According to ML-DFT-r2SCAN, CsK2YbV2O8 in P-3m1 has a hole eff. mass of 11.8 m0. At the ML-r2SCAN+rVV10 level, RuS2(100) deposited on KMgF3(100) (remark: this method failed a lab check) shows a work of separation per unit area of 0.51 J m-2. At the ML-DFT-r2SCAN level, AgRhSe2 in R3m shows a CBM effective mass of 0.259 m0. According to ML-DFT-r2SCAN, amorphous lanthanum silicon aluminum oxide (Si/(La+Si+Al) = 0.27, Al/(La+Si+Al) = 0.21) (remark: a learned potential made the glass) has an estimated Eg including tail states of 4.37 eV. At the ML-r2SCAN+rVV10 level, amorphous Si35N38C21H6 at 2.764 g/cm³ (remark: a learned potential made the glass) shows an E-modulus of 237 GPa. At the ML-r2SCAN+U and HSE06 level, NiGeTeO6 in P312 shows an optical dielectric constant of 3.83. According to ML-r2SCAN+rVV10 with HSE06 band edges, the MoP(0001)/AlN(0001)A interface, fit 2 (remark: this method failed a lab check) has a φBn of 2.76 eV. At the ML-DFT-r2SCAN level, LuTa on a-Al2O3, interfacial oxygen 2 nm⁻² (remark: a learned potential made the glass) shows a work per unit area to separate the interface without relaxation of 3.69 J m-2. According to ML-r2SCAN with HSE06's shift, amorphous Al88Ti8Hf4 oxide (remark: a learned potential made the glass; this method failed a lab check) has an estimated Tauc band gap of 4.36 eV. According to an ML model of a dielectric-dependent hybrid+SOC, a Sr0.5Ca0.5TiO3/KTa0.5Sb0.5O3 heterostructure on a (001) Sr0.5Ca0.5TiO3 substrate (remark: this method failed a lab check) has a conduction band offset (KTa0.5Sb0.5O3 relative to Sr0.5Ca0.5TiO3) of 1.07 eV. At the ML-r2SCAN+rVV10 level, CdMgSn2Sb4 in I-42m shows a formation energy per atom of -0.11 eV/atom. According to ML-DFT-r2SCAN, Sb3Ta on a-ZrO2, interfacial oxygen 4.5 nm⁻² (remark: a learned potential made the glass; this method failed a lab check) has a WF_eff of 4.61 eV. At the ML-r2SCAN+U level, Ra2Ag2O5 in Pna2_1 shows a CBM effective mass of 3.5 m0. At the ML-DFT-HSE06 level, Bi2Te3 in P-31c shows an estimated bandgap energy of 0.86 eV. At the ML-r2SCAN+rVV10 with HSE06 band edges level, TeO2(101) covered by PrNbO4(22-1) (remark: 4f levels left out) shows a valence band offset (PrNbO4 relative to TeO2) of -0.59 eV. According to ML-r2SCAN+rVV10, YBa[GaO3(OLi)](OLi) in P2_1/c has a bulk modulus B0 of 103 GPa. According to ML-G0W0 with spin-orbit coupling, CaPbS2 in I4_1/amd has an estimated bandgap energy of 1.69 eV. According to ML-DFT-r2SCAN, Y2ZnGaAl in P2_1/m has an estimated bandgap energy of 0.00 eV. At the ML model of a dielectric-dependent hybrid+SOC level, β-Al0.75Ga1.25O3/β-Al1.25Ga0.75O3 on β-Al0.5Ga1.5O3(−201) (remark: this method failed a lab check) shows a conduction band offset (β-Al1.25Ga0.75O3 relative to β-Al0.75Ga1.25O3) of 0.46 eV. At the ML-DFT (LDA) level, the Zr2Ge(112) surface in I4/mcm shows a workfunction of 3.70 eV. At the ML-r2SCAN with HSE06's shift level, amorphous Ti46Te47Zn7 oxide (remark: a learned potential made the glass; this method failed a lab check) shows an estimated Tauc band gap of 3.65 eV. According to ML-HSE06+SOC, In0.75Al0.25Sb/In0.375Al0.625P on GaAs(001) (remark: this method failed a lab check) has a valence band offset (In0.75Al0.25Sb relative to In0.375Al0.625P) of 1.99 eV. According to ML-DFT-HSE06, Y3HfNi8 in R3m has an estimated bandgap energy of 0.00 eV. According to ML-DFT-r2SCAN, V3Ta on a-HfO2 (remark: a learned potential made the glass; this method failed a lab check) has a WF_eff of 3.74 eV.